{"compound": "Zn2CdTeS2", "space_group": "F-43m", "system": "yttrium dopant on a cadmium site", "method": "ML-HSE06", "remark": "further charges may be stable", "ε(0/-1) − Ev [eV]": 2.06}
{"compound": "RhF3", "space_group": "Pnma", "system": "oxygen dopant on a fluorine site", "method": "ML-r2SCAN with HSE06 band edges", "remark": "further charges may be stable", "ε(0/-1) − Ev [eV]": 2.60}
{"compound": "Er2HfS5", "space_group": "Pnma", "system": "niobium dopant on a hafnium site", "method": "ML-DD-RSH-CAM", "remark": "further charges may be stable; 4f levels left out", "ε(0/-1) − Ev [eV]": 1.79}
{"compound": "Ba2CaTeO6", "space_group": "Fm-3m", "system": "Sb on Te's site", "method": "ML-HSE06", "remark": "further charges may be stable", "ε(0/-1) − Ev [eV]": 0.67}
{"compound": "ordered LuI0.75Cl0.25O4", "space_group": "P6/mcc", "system": "selenium dopant on an iodine site", "method": "ML-HSE06", "remark": "further charges may be stable", "ε(0/-1) − Ev [eV]": 2.74}
{"compound": "Ba3Sr4CaGe4", "space_group": "P2/c", "system": "B on Ge's site", "method": "ML-r2SCAN with HSE06 band edges", "remark": "further charges may be stable", "ε(0/-1) − Ev [eV]": 0.48}
{"compound": "La4HfTi2O12", "space_group": "P-1", "system": "titanium-site vacancy", "method": "ML-HSE06", "remark": "further charges may be stable", "ε(0/-1) − Ev [eV]": 1.55}
{"compound": "GeSiS3", "space_group": "P2_1/c", "system": "silicon self-interstitial", "method": "ML-r2SCAN+rVV10 with HSE06 band edges", "remark": "further charges may be stable", "ε(0/-1) − Ev [eV]": 1.96}
{"compound": "Cu2CdSnS4", "space_group": "I-42m", "system": "barium dopant on a cadmium site", "method": "ML-HSE06", "remark": "further charges may be stable", "ε(0/-1) − Ev [eV]": 1.48}
{"compound": "La2MgZnTe5", "space_group": "Cmc2_1", "system": "lithium dopant on a magnesium site", "method": "ML-HSE06", "remark": "further charges may be stable", "ε(0/-1) − Ev [eV]": 0.00}
{"compound": "NaMn5S8", "space_group": "P1", "system": "phosphorus dopant on a sulfur site", "method": "ML-DD-RSH-CAM", "remark": "further charges may be stable", "ε(0/-1) − Ev [eV]": 0.61}
{"compound": "YF3", "space_group": "P6_3/m", "system": "zirconium dopant on an yttrium site", "method": "ML-HSE06", "remark": "further charges may be stable", "ε(0/-1) − Ev [eV]": 9.11}
{"compound": "Ti2Os2GaSb", "space_group": "I-42d", "system": "N on Sb's site", "method": "ML-HSE06", "remark": "further charges may be stable", "ε(0/-1) − Ev [eV]": 0.48}
{"compound": "TaRuAs", "space_group": "F-43m", "system": "Ag on As's site", "method": "ML-HSE06", "remark": "further charges may be stable", "ε(0/-1) − Ev [eV]": 0.32}
{"compound": "ordered Ga0.875Al0.125Sb", "space_group": "F-43m", "system": "magnesium dopant on an aluminum site", "method": "ML-r2SCAN+rVV10 with HSE06 band edges", "remark": "further charges may be stable", "ε(0/-1) − Ev [eV]": 0.01}
{"compound": "SiO2", "space_group": "P3221", "system": "Br on O's site", "method": "ML-PBE0", "remark": "further charges may be stable", "ε(0/-1) − Ev [eV]": 6.33}